Learned estimates of DFT results (not calculations)

Ni4B3/Ga2AsSb(001) was studied in ML-r2SCAN with HSE06 band edges (remark: this method failed a lab check), where its Schottky barrier height for electrons equals 0.14 eV. Within ML-r2SCAN+rVV10, CuMnGaS3 in Cmmm (temperature: 300) is found to have an average LTC at 300 K excluding isotope scattering, from r2SCAN Boltzmann transport calculations of 4.6 W/(m·K). 1L-WSe2 in contact with Nb2CS2 was studied in ML-r2SCAN+rVV10 with HSE06 band edges (remark: this method failed a lab check), where its Schottky barrier height for electrons equals 1.85 eV. Within ML-r2SCAN+rVV10 with HSE06 band edges, Al(111) deposited on CaMoO4(112) (scheelite type) is found to have a Schottky barrier height for electrons of 0.46 eV.